Surrogate-model predictions

{"compound": "bulk 2H-MoS2", "system": "interstitial Cl as a nearest neighbour of one O atom in place of a host S atom", "method": "estimated HSE06", "remark": "shallow levels aren't counted", "depth of the +1/0 level below the CBM [eV]": 0.6}